1L-h-BN/Ir(111) by ML-r2SCAN+rVV10 => work per unit area to rigidly separate the interface 0.44 J m-2
monoclinic Ca4Sc9Al2Ga4Fe (space group P21/m) by ML-r2SCAN => intraband plasma frequency 1.40 eV
Fe–Y–P metallic glass (77 at.% Fe, 9 at.% Y and 14 at.% P) by ML-r2SCAN (remark: a learned potential made the glass; the modulus is about 15% above a fully relaxed glass's) => E 122 GPa
monoclinic Na3ZrTaTi3O12 (space group Cc) by ML-HSE06 => static dielectric constant 52.5